Surrogate-model predictions

| compound | theory | remark | interfacial work of separation [J/m2] |
|---|---|---|---|
| Fm-3m Co2MnSn(110) on P63/mmc Ti(0001) | surrogate r2SCAN+rVV10 | - | 4.49 |
| cubic YH2(110) on top of orthorhombic Ca3SiO(001) | surrogate r2SCAN+rVV10 | this method failed a lab check: work of separation | 1.42 |
| P6/mmm YbSi2(11-20) on I4/m Nb4N5(001) | surrogate r2SCAN+rVV10 | - | 1.63 |
| rhombohedral RbTmS2(10-14) on top of rhombohedral CuCrO2(1-102) | surrogate r2SCAN+rVV10 | - | 0.83 |
| orthorhombic TiB(101) on top of orthorhombic BiTi8O7(010) | surrogate r2SCAN+rVV10 | - | 3.61 |
| orthorhombic Ta5B6(010) on top of rhombohedral MgCN2(01-12) | surrogate r2SCAN+rVV10 | this method failed a lab check: work of separation | 1.12 |
| tetragonal Hf2Ge(101) on top of cubic RuAl(100) | surrogate r2SCAN+rVV10 | - | 5.24 |
| hexagonal Pd2Ge(10-10) on top of tetragonal MoO2(001) | surrogate r2SCAN+rVV10 | - | 1.8 |
| I4/mmm MoSi2(110) on P6/mmm ThIr5(0001) | surrogate r2SCAN+rVV10 | - | 5.3 |
| M′-fergusonite-structured YTaO4(−111) with a Sr(001) overlayer | surrogate r2SCAN+rVV10 | this method failed a lab check: a work of adhesion's change between two substrates | 0.85 |
| trigonal HfTe2(0001) on top of cubic CoSi2(111) | surrogate r2SCAN+rVV10 | - | 0.52 |
| tetragonal Na2HgO2(001) on top of cubic SrN2O6(100) | surrogate r2SCAN+rVV10 | - | 0.28 |
| orthorhombic Si2N2O(110) on top of tetragonal HfO2(001) | surrogate r2SCAN+rVV10 | - | 2.8 |
| hexagonal WC(11-20) on top of tetragonal AlInAs2(112) [zincblende (110)] | surrogate r2SCAN+rVV10 | this method failed a lab check: work of separation | 2.06 |
| I4/mmm HfH2(112) on Fm-3m LuN(100) | surrogate r2SCAN+rVV10 | this method failed a lab check: work of separation | 2.25 |
| orthorhombic Mo2C(101) on top of cubic Na(111) | surrogate r2SCAN+rVV10 | - | 1.62 |
| orthorhombic BaNb2O6(010) on top of orthorhombic Sr2PdO3(001) | surrogate r2SCAN+rVV10 | - | 0.63 |
| hexagonal WN(10-10) on top of cubic Mg3P2(110) | surrogate r2SCAN+rVV10 | this method failed a lab check: work of separation | 1.13 |
| trigonal Ti2O(01-11) on top of cubic NaCl(100) | surrogate r2SCAN+rVV10 | this method failed a lab check: work of separation | 0.45 |
| orthorhombic Ti3B4(001) on top of trigonal TiS2(0001) | surrogate r2SCAN+rVV10 | this method failed a lab check: work of separation | 2.5 |
| P-3m1 Zr5Te6(10-11) on Im-3m Na(110) | surrogate r2SCAN+rVV10 | - | 0.75 |
| trigonal Ta2N(10-10) on top of hexagonal LaZn5(0001) | surrogate r2SCAN+rVV10 | - | 2.97 |
| hexagonal TaB2(0001) on top of tetragonal Co2B(110) | surrogate r2SCAN+rVV10 | - | 5.45 |
| trigonal Pr2O2S(0001) on top of orthorhombic BaZnOS(011) | surrogate r2SCAN+rVV10 | - | 0.76 |